Surrogate-model predictions

| Crystal | Space group | System | Theory | Result |
|---|---|---|---|---|
| zinc-blende GaSb | F-43m | Mn on Ga's site next to N on Sb's site | ML-estimated HSE06 | binding energy (positive if they attract) (Fermi level at the valence band's top) 0.36 eV |
| HfSiO₄ | I4₁/amd | Feᵢ-Coᵢ pair | surrogate HSE06 | binding energy (positive if they attract) (between neutral defects) 0.66 eV |
| ZnO | - | Ti_Zn-C_O pair | surrogate HSE06 | binding energy (positive if they attract) (Fermi level at mid-gap) 0.9 eV |
| ordered Hf₀.₅Zr₀.₅O₂ | Pc | Sc_Zr-Be_Zr pair, ordered alloy | ML-estimated HSE06 | binding energy (positive if they attract) (Be_Zr(+1) + Sc_Zr(-1) → Be_Zr–Sc_Zr(0)) 0.96 eV |
| ZnGaInO₄ | P2/m | Inᵢ-La_In pair, ordered alloy | surrogate HSE06 | binding energy (positive if they attract) (La_In(0) + In_i(+3) → La_In–In_i(+3)) 0.53 eV |
| quartz (SiO₂) | P3₂21 | Zr_Si-Ag_Si pair | surrogate HSE06 | binding energy (positive if they attract) (Ag_Si(0) + Zr_Si(0) → Ag_Si–Zr_Si(0)) 0.75 eV |
| monoclinic Ga₂O₃ | - | V_Ga-Sr_Ga pair | ML-estimated HSE06 | binding energy (positive if they attract) (Sr_Ga(-1) + v_Ga(-1) → Sr_Ga–v_Ga(-2)) 0.59 eV |
| antiferrodistortive TiSrO₃ | - | Zr_Ti-Be_Ti pair | estimated HSE06 | binding energy (positive if they attract) (Be_Ti(0) + Zr_Ti(0) + h⁺ → Be_Ti–Zr_Ti(+1)) 0.27 eV |
| zinc-blende InP | F-43m | N on P's site next to interstitial Fe | ML-predicted HSE06 | binding energy (positive if they attract) (N_P(0) + Fe_i(+1) → N_P–Fe_i(+1)) 0.2 eV |
| cubic Y₂O₃ | Ia3̄ | Kᵢ-Si_Y pair | estimated HSE06 | binding energy (positive if they attract) (Si_Y(-1) + K_i(+1) → Si_Y–K_i(0)) 0.95 eV |
| rhombohedral perovskite AlLaO₃ | - | Ti_La-Ga_O pair | ML-predicted HSE06 | binding energy (positive if they attract) (between neutral defects) 1.69 eV |
| 2H-MoS2 | P63/mmc | Ge on Mo's site next to interstitial Ni | ML-predicted HSE06 | binding energy (positive if they attract) (Ge_Mo(-2) + Ni_i(0) → Ge_Mo–Ni_i(-2)) 0.47 eV |
| 4H-SiC | - | V_C-Zn_Si pair | estimated HSE06 | binding energy (positive if they attract) (Fermi level at mid-gap) 3.34 eV |
| m-HfO₂ | - | B_Hf-As_O pair | estimated HSE06 | binding energy (positive if they attract) (As_O(+3) + B_Hf(-1) → As_O–B_Hf(+2)) 4.19 eV |
| wurtzite AlN | P63mc | Li on Al's site next to interstitial Cl | ML-predicted HSE06 | binding energy (positive if they attract) (Li_Al(-2) + Cl_i(0) → Li_Al–Cl_i(-2)) 1.06 eV |
| C | Fd3̄m | Fᵢ-Clᵢ pair | estimated HSE06 | binding energy (positive if they attract) (Cl_i(0) + F_i(-1) → Cl_i–F_i(-1)) 1.21 eV |
| GaN | - | Ca_Ga-Ag_Ga pair | ML-estimated HSE06 | binding energy (positive if they attract) (Ag_Ga(-1) + Ca_Ga(-1) → Ag_Ga–Ca_Ga(-2)) -0.18 eV |
| zincblende Si₀.₅Ge₀.₅ | - | V_Ge-Sr_Ge pair, ordered alloy | ML-predicted HSE06 | binding energy (positive if they attract) (Fermi level at the conduction band's bottom) 1.16 eV |
| bixbyite In₂O₃ | Ia3̄ | Ti_In-Ag_In pair | ML-estimated HSE06 | binding energy (positive if they attract) (between neutral defects) 2.09 eV |
| 2H-WSe₂ | P6₃/mmc | Na_W-Hf_W pair | ML-predicted HSE06 | binding energy (positive if they attract) (Hf_W(0) + Na_W(0) → Hf_W–Na_W(0)) 1.15 eV |
| hexagonal La2O3 | P-3m1 | Sc on La's site next to Te on O's site | ML-HSE06 | binding energy (positive if they attract) (Sc_La(0) + Te_O(0) → Sc_La–Te_O(0)) 0.98 eV |
| cubic BAs | F-43m | As on B's site next to interstitial N | ML-predicted HSE06 | binding energy (positive if they attract) (As_B(+2) + N_i(-1) → As_B–N_i(+1)) 1.59 eV |
| bromellite (BeO) | - | N_O-C_O pair | ML-predicted HSE06 | binding energy (positive if they attract) (C_O(+1) + N_O(0) → C_O–N_O(+1)) 3.14 eV |
| GaAs | - | Sb_Ga-Hf_Ga pair | surrogate HSE06 | binding energy (positive if they attract) (Fermi level at mid-gap) -0.56 eV |
| Ge | - | vanadium in an interstitial position next to oxygen in an interstitial position | surrogate HSE06 | binding energy (positive if they attract) (Fermi level at mid-gap) 0.68 eV |
| zircon-type ZrSiO₄ | - | Crᵢ-P_Si pair | ML-estimated HSE06 | binding energy (positive if they attract) (P_Si(+1) + Cr_i(0) → P_Si–Cr_i(+1)) 0.49 eV |
| GaP | - | W_Ga-Cd_Ga pair | ML-predicted HSE06 | binding energy (positive if they attract) (Cd_Ga(-1) + W_Ga(+1) → Cd_Ga–W_Ga(0)) 0.45 eV |
| MgO | - | V_Mg-Be_Mg pair | surrogate HSE06 | binding energy (positive if they attract) (Fermi level at the valence band's top) 0.65 eV |
| sinoite (Si₂N₂O) | - | Hᵢ-I_O pair | ML-HSE06 | binding energy (positive if they attract) (I_O(+1) + H_i(-1) → I_O–H_i(0)) 1.8 eV |
| beta-Si₃N₄ | - | Nb_Si-Li_Si pair | estimated HSE06 | binding energy (positive if they attract) (between neutral defects) 3.73 eV |
| BN | F4̄3m | Si_B-Sc_B pair | ML-estimated HSE06 | binding energy (positive if they attract) (Sc_B(0) + Si_B(+1) → Sc_B–Si_B(+1)) -0.06 eV |
| alpha-Al₂O₃ | - | Zr_Al-Cu_Al pair | ML-predicted HSE06 | binding energy (positive if they attract) (Fermi level at the conduction band's bottom) -0.13 eV |